Properties predicted by machine learning (not simulated directly):

## Ba(110)/Ta2Si(101)
ML-r2SCAN+rVV10 results
remark: this method failed a lab check
reversible work per unit area to separate the interface into two free surfaces: 1.96 J m-2

## CdB2O4 (Pc, no. 7)
ML-DFT (r2SCAN) results
electronic part of the relative permittivity at the r²SCAN level: 3.42

## orthorhombic Gd3GaO6(110) grown on cubic BaTe(100)
ML-r2SCAN+rVV10 with HSE06 band edges results
remark: 4f levels left out
valence band offset ΔE_v (positive if lower in BaTe): -2.20 eV

## Sr2Sc2O5 (P63/m, no. 176)
ML-DFT (r2SCAN) results
average linear thermal expansivity at T = 300 K: 9.4 ppm/K

## Ta5B6 on InGaP2(110)
ML-r2SCAN with HSE06 band edges results
remark: this method failed a lab check
n-type barrier height: 0.76 eV

## Ge/GaP1−xSbx (x = 0.375) heterojunction, strained to Si (001)
ML-HSE06 + SOC results
remark: this method failed a lab check
valence band offset ΔE_v (positive if lower in GaP0.625Sb0.375): 0.27 eV

## CrAs2O7 (001) surface (P21, no. 4)
ML-r2SCAN+rVV10 results
valence band maximum below the vacuum level: 8.62 eV

## H6C9OF3 (P-1, no. 2)
ML-r2SCAN+rVV10 results
formation energy per atom: -0.43 eV per atom